ML-DFT (r2SCAN) predicts that the (130) surface of CsOH (Cmc21) (from the bulk band edges) has a VBM depth below vacuum of 3.70 eV. ML-DFT (r2SCAN) predicts that orthorhombic CrCuO7PaRb2(210) (Pnma, orthorhombic) (from the bulk band edges) has a VBM depth below vacuum of 4.87 eV.